Machine-learning estimates, not calculations

Crystal; Method; Remark; Work of separation [J m⁻²]
Fd-3m LaRh2(111) on Pm-3m MgPd(100); ML-predicted r²SCAN+rVV10; -; 2.71
cubic Mg₃NF₃ (100)/cubic InAs (100) interface; ML-predicted r²SCAN+rVV10; -; 0.92
hexagonal Sc₅Ge₃ (101̄0)/hexagonal PtSn (101̄0) interface; ML-predicted r²SCAN+rVV10; -; 2.46
Mo (110) in contact with Si-terminated RuSi (111); ML-predicted r²SCAN+rVV10; this method has passed no lab check, and failed one on pairs that react; 4.26
perovskite Ti₃AlN (100)/A15 Nb₃Te (100) interface; ML-predicted r²SCAN+rVV10; -; 3.15
Fd-3m Ge(100) on I4mm BaSrTi2O6(110) [perovskite (100)]; ML-predicted r²SCAN+rVV10; -; 1
orthorhombic Cu₂SnTe₃ (101)/hexagonal Sm (0001) interface; ML-predicted r²SCAN+rVV10; -; 1.94
orthorhombic MoO₃ (100)/β-Mg₂Si (110) interface; ML-predicted r²SCAN+rVV10; -; 2.11
rutile-type RuO₂ (110)/rhombohedral Ca₂AsI (0001) interface; ML-predicted r²SCAN+rVV10; this method failed a lab check: work of separation; 0.34
Al₃Sc (111) in contact with Pb-terminated PbTiO₃ (100); ML-predicted r²SCAN+rVV10; this method failed a lab check: a work of adhesion's change between two substrates; 0.89
hexagonal La (0001)/monoclinic TaS₃ (101̄) interface; ML-predicted r²SCAN+rVV10; -; 2.58
I4/mcm Fe2B(001) on P4/mmm PdHg(101); ML-predicted r²SCAN+rVV10; -; 2.84
cubic Cu₃NbS₄ (110)/monoclinic Lu₂WO₆ (001) interface; ML-predicted r²SCAN+rVV10; -; 1.21
Mg (0001) in contact with TiO2-terminated BaTiO₃ (001); ML-predicted r²SCAN+rVV10; this method failed a lab check: a work of adhesion's change between two substrates; 1.61
cubic Yb (100)/antifluorite Be₂C (111) interface; ML-predicted r²SCAN+rVV10; this method failed a lab check: work of separation; 0.89
tetragonal ZnCN₂ (110)/tetragonal AgAlSe₂ (110) interface; ML-predicted r²SCAN+rVV10; -; 0.48